We used a machine-learned model to estimate what the named method would give for every value below; these are not calculations or measurements. Some random noise has been added.

Evaluating the Eb (positive means attraction) for neutral pair from neutral constituents for the N_O–Cd_Cu pair in cuprite (cuprous oxide) with ML-hybrid DFT (HSE06) gives about 1.6 eV.
For the Fe-C pair (Fe_Si–Cᵢ) in Si-I, the E_bind (neutral pair from neutral constituents, energy cost of separating the pair) at the ML-hybrid DFT (HSE06) level of theory is 1.8 eV.
Evaluating the interstitial trapping energy for the W_i defect bound to the BeV complex in Si-I (remark: all defects neutral) with ML-hybrid DFT (HSE06) gives 3.2 eV.
ML-DFT (r2SCAN) predicts the solute segregation energy (energy with the dopant at its preferred interface site less that with it in the semiconductor) for Pt at an interstitial site at the interface between ZrSi2 (C49) and SiGe(110) (remark: an idealized interface) to be -2.7 eV.
Note that the ML-DFT (r2SCAN) relaxed work of separation (cost per unit area of detaching the film, with the impurity on the more favourable face) for VC(001) (rock salt structure) covered first with P at 0.67 monolayer coverage and then with Cr(110) (remark: not checked against measurements) is 0.9 J/m².
For Ni on Ge's site next to interstitial Pd in zinc-blende SiGe (F-43m, an ordered alloy), we find the ML-hybrid DFT (HSE06) binding energy (positive if they attract) (between neutral defects) to be 1.15 eV.
The short answer is that the ML-DFT (r2SCAN) minimum segregation energy (interface minus semiconductor interior, at the most favourable site) for the Al-on-Si substitution located at the SiGe(110)/Nb3Ga2 boundary (remark: an idealized interface) is -1.1 eV.
Our ML-hybrid DFT (HSE06) estimate of the association energy (energy cost of separating the pair) for neutral defects for C on Si's site next to Ni on Si's site in diamond cubic Si (Fd-3m) is 0.5 eV.
[ML-hybrid DFT (HSE06)] The pairwise binding energy for the nearest-neighbour configuration of the Mn adatom and an adsorbed Hf atom in monolayer WS2 (remark: all defects neutral) is about 3.04 eV.
